{"compound": "a-SrPH (atomic ratio Sr:P:H = 85:7:8, density 2.114 g/cm³)", "method": "ML-r2SCAN+rVV10", "remark": "a learned potential made the glass", "elastic modulus (E) [GPa]": 22}
{"compound": "a-Ti28.8Zn6.8O64.4", "method": "ML-r2SCAN+rVV10", "remark": "a learned potential made the glass", "elastic modulus (E) [GPa]": 119}